The following values are all machine-learning estimates of the named functional's results, rather than calculations or measurements. Some random noise has been added.

The surrogate HSE06 value of the defect binding energy (pair and separate parts all uncharged, positive means bound) for a defect pair in SiGe with an extra Pt atom between lattice sites next to an interstitial Li atom is 1.2 eV.
What does surrogate HSE06 give for the vacancy-dopant cluster binding energy (amount by which the neutral cluster lies below all its isolated neutral parts) of the dopant-decorated vacancy Sb2N2V in Ge (Fd-3m)? 6.7 eV.
The interfacial segregation energy (energy at the preferred interface site, taking the semiconductor interior as zero) obtained with surrogate r2SCAN for a single Be atom replacing Si at an interface site in the Nb3Sn/Si(001) stack (remark: an idealized interface) is -2.11 eV.
For reference, the surrogate r2SCAN relaxed interfacial work of separation for the Ru(0001)/CdF2(111) (fluorite structure) junction incorporating Al at a dose of 8.0e14 cm^-2 (remark: not checked against measurements) is 1.7 J/m2.
Result for the Sb/Si(111) interface with substitutional Sn on the Si site (remark: an idealized interface), surrogate r2SCAN level, energy of segregation (dopant at the optimal interface site minus dopant in the semiconductor): -0.2 eV.
When an overlayer of Au(111) on rhombohedral oxyfluoride-type YOF(0001) with Cl impurities at 1.2e15 cm⁻² at the buried interface (remark: not checked against measurements) is treated with surrogate r2SCAN, the separation energy per unit area (after relaxation, impurity kept on the side that minimizes the energy) is about 0.0 J/m².
Going by surrogate r2SCAN, the segregation energy for one P atom in place of a host Si atom at the plane of contact between YGe and SiGe(001) (remark: an idealized interface) should be -2.02 eV.
As for the Mo3Ge (A15)/Ge(001) interface with Al substituting for Ge (remark: an idealized interface), the interfacial segregation energy (energy at the preferred interface site, taking the semiconductor interior as zero) with surrogate r2SCAN comes out at -0.8 eV.
Next is silicon containing one B atom in an interstitial position attached to a cluster of three Ga substituted next to a vacancy (remark: all defects neutral), where surrogate HSE06 puts the interstitial-to-cluster binding energy at 4.53 eV.
Note that the surrogate r2SCAN energy of segregation (dopant at the optimal interface site minus dopant in the semiconductor) for interstitial Co located at the Ge(001)/CaSi boundary (remark: an idealized interface) is about -1.5 eV.
According to surrogate HSE06, the neutral binding energy (referenced to the two isolated neutral defects, positive if pairing is favoured) for interstitial Ni in the first coordination shell of interstitial C in silicon equals 1.27 eV.
At the surrogate r2SCAN+rVV10 level, the work of separation for the In(101)-on-BaWO4(001) (scheelite structure) interface carrying 1/3 ML of Si (remark: this method failed a lab check: a work of adhesion's change between two substrates) is about 0.6 J/m².
Using surrogate HSE06, we find that the defect-defect binding energy for the vanadium-on-In substitution and a vacancy on the Ga sublattice side by side in In0.5Ga0.5As, with In and Ga in alternate (001) planes (the real alloy is mostly random) (remark: all defects neutral) is 1.3 eV.
The energy of segregation (dopant at the optimal interface site minus dopant in the semiconductor) obtained with surrogate r2SCAN for the Nb3In/Si(111) heterointerface hosting Mo at an interstitial site (remark: an idealized interface) is -3.2 eV.
Property: interface segregation energy; system: an extra Nb atom between lattice sites at the Si(110) face beneath a layer of Ta3Au (remark: an idealized interface); surrogate r2SCAN value: about -2.68 eV.
